Estimated by a model fitted to DFT

P3121 IrGe4(10-11) on P42/mnm TiO2(100) by ML-predicted r2SCAN+rVV10 (remark: this method failed a lab check: work of separation) -> interfacial work of separation 0.64 J/m^2
LaNbO4(22-1) [C2/c] on a BaS3(101) [P-42_1m] substrate by ML-predicted r2SCAN+rVV10 -> interfacial work of separation 0.97 J/m^2